Estimated by a model fitted to DFT

compound; space group; case; functional; remark; result
SiC; F-43m; Ti migration by the vacancy mechanism, 3C, on Si's site, paired with a vacancy of Si, charge 0; ML-predicted r2SCAN meta-GGA; -; migration barrier 5.22 eV
wurtzite BeO; P6₃mc; Ga_Be-Coᵢ; estimated HSE06 hybrid DFT; shallow levels aren't counted; (0/-) defect level above the top of the valence band 7.74 eV
2H-AlN; -; Sn_Al-V_Al; estimated HSE06 hybrid DFT; -; E_bind (Sn_Al⁺ + V_Al³⁻ ⇌ (Sn_Al-V_Al)²⁻, positive = bound) 1.86 eV
α-Al₂O₃; R-3c; As_Al-Sn_Al; ML-predicted HSE06 hybrid DFT; -; E_bind (As_Al²⁻ + Sn_Al⁻ ⇌ (As_Al-Sn_Al)³⁻, positive = bound) 0.15 eV
monoclinic HfO₂; -; Al_Hf-Nᵢ; ML-estimated HSE06 hybrid DFT; shallow levels aren't counted; (2+/+) defect level above the top of the valence band 1.72 eV
zinc-blende GaP; F-43m; Zn on Ga's site next to interstitial Mn; ML-predicted HSE06 hybrid DFT; -; E_bind (Zn_Ga⁻ + Mnᵢ²⁺ ⇌ (Zn_Ga-Mnᵢ)⁺, positive = bound) 1.07 eV
zincite (ZnO); -; C_O-Hᵢ; ML-HSE06 hybrid DFT; shallow levels aren't counted; (5+/3+) defect level above the top of the valence band 0.02 eV
bixbyite In₂O₃; Ia-3; S_O-Ta_In; ML-estimated HSE06 hybrid DFT; -; E_bind (S_O⁶⁺ + Ta_In²⁺ ⇌ (S_O-Ta_In)⁸⁺, positive = bound) -2.82 eV
cubic C; Fd-3m; P_C-Coᵢ; surrogate HSE06 hybrid DFT; -; E_bind (P_C⁺ + Coᵢ⁺ ⇌ (P_C-Coᵢ)²⁺, positive = bound) -1.5 eV
monoclinic InGaZnO₄; P2/m; Y_Ga-Y_In, ordered alloy; ML-estimated HSE06 hybrid DFT; -; E_bind (Y_Ga⁰ + Y_In⁰ ⇌ (Y_Ga-Y_In)⁰, positive = bound) 0.05 eV
zinc-blende CdTe; -; Ge_Cd-Ti_Cd; ML-HSE06 hybrid DFT; -; E_bind (neutral defects, positive = bound) 0.2 eV
alpha-quartz SiO₂; P3₂21; C_Si-Li_Si; ML-predicted HSE06 hybrid DFT; -; E_bind (C_Si⁰ + Li_Si³⁻ ⇌ (C_Si-Li_Si)³⁻, positive = bound) 0.81 eV